To the reader: each result here is what a machine-learned model estimates the named functional would give, not a calculation or measurement. Some random noise has been added.

Applied to an interface holding oxygen impurities at 1.1e15 cm⁻² between Re (0001) and HfO2 (101) (tetragonal zirconia structure) (remark: this method failed a lab check: a work of adhesion's change between two substrates), ML-r²SCAN+rVV10 gives the relaxed work of separation (impurity left on the energetically preferred surface) as about 1.0 J/m2.
ML-HSE06 puts the trapping energy (energy released when the neutral cluster binds one more neutral interstitial) for the Pd_i defect bound to the Te4V cluster in diamond cubic Si (Fd-3m) at 0.7 eV.
With exchange and correlation described by ML-HSE06, the binding energy Eb for neutral defects (positive = bound) for Ba on B's site next to interstitial Mo in BN (F-43m) is 5.6 eV.
The ML-HSE06 number for the binding energy (positive if they attract) (between neutral defects) of the Re_Si-Mn_Si complex in Si-I is 1.70 eV.
Turning to Ta2B (101) (CuAl2 type) covered first with an amount of nitrogen equivalent to 0.25 ML and then with Nb (110) (remark: not checked against measurements), the ML-r2SCAN relaxed work of separation (cost per unit area of detaching the film, with the impurity on the more favourable face) amounts to about 4.2 J/m2.
Modelling Ba on Si's site next to interstitial Zn in diamond cubic Si (Fd-3m) with ML-HSE06, one finds that the pairing energy (positive means attraction) for neutral defects is about 2.8 eV.
The value we adopt for the ML-r²SCAN+rVV10 work of separation of W (110) deposited over 8.0e14 atoms/cm² of sulfur on ZrC (110) (rock salt type) (remark: this method has passed no lab check, and failed one on pairs that react) is 1.7 J/m2.
The total association energy (energy released when the vacancy and all dopants come together, all species neutral) for the dopant-decorated vacancy SnBi3V in diamond-cubic Ge (Fd-3m), according to ML-HSE06, is about 5.1 eV.
For the binding energy (positive if they attract) (between neutral defects) for a substitutional Ca impurity at the Ge site adjacent to Li in an interstitial position in zincblende Si₀.₅Ge₀.₅ (ordered alloy structure), the ML-HSE06 value is about 1.81 eV.
The short answer is that the ML-r2SCAN segregation energy (minimum dopant energy over interface sites minus its energy within the semiconductor) for ScP on Si (001) with a substitutional beryllium atom at the interface (remark: an idealized interface) is about -2.1 eV.
For a system consisting of the Ta (110)/LiYF4 (101) (scheelite type) stack with 4.4e14 sulfur atoms per square centimetre between the layers (remark: this method failed a lab check: a work of adhesion's change between two substrates), the ML-r²SCAN+rVV10 relaxed work of separation is 0.50 J/m2.
Next is the Ni_i defect at the boundary between Si (110) and a film of NiGe (remark: an idealized interface), where ML-r2SCAN puts the interfacial segregation energy at -1.8 eV.
ML-r2SCAN predicts the film-substrate work of separation (including relaxation, with the impurity remaining on the surface where it is more stable) for the NiAl (110)/MgF2 (110) (rutile type) interface with oxygen at 5.1 atoms per nm² (remark: not checked against measurements) to be 0.5 J/m2.
The ML-r2SCAN functional places the impurity-modified work of separation for the Au (111)/YOF (0001) (rhombohedral oxyfluoride type) interface after the addition of 1.0e15 carbon atoms per square centimetre (remark: not checked against measurements) at 0.0 J/m2.
